{"compound": "LiAs2Si (110)", "space_group": "P4/mmm", "method": "ML-DFT-r2SCAN", "work function [eV]": 4.32}
{"compound": "Na2CaUBi3S9", "space_group": "P2/m", "method": "ML-DFT-HSE06", "predicted E_gap [eV]": 2.21}
{"compound": "ordered Hg0.25Cd0.75Te", "space_group": "P-43m", "system": "Ba(Hg) center", "method": "ML-r2SCAN+rVV10 with HSE06 band edges", "remark": "further charges may be stable", "(0/+) donor level above the valence band [eV]": 0.01}
{"compound": "amorphous Al17Ge5Te46Se32", "method": "ML-r2SCAN+rVV10", "remark": "a learned potential made the glass", "Young's modulus E [GPa]": 21.5}